Machine-learning estimates for real and hypothetical materials (not calculations):

| Compound | Functional | Remark | Result |
|---|---|---|---|
| amorphous Zr50P31Ta12Cu7 | ML-r2SCAN meta-GGA | a learned potential made the glass | formation energy per atom (E_form) -0.79 eV atom⁻¹ |
| Zr3GeO8 (001) covered by Y2MoO6 (010) | ML-r2SCAN+rVV10 with HSE06 band edges | - | band offset VBM(Y2MoO6) − VBM(Zr3GeO8) 0.57 eV |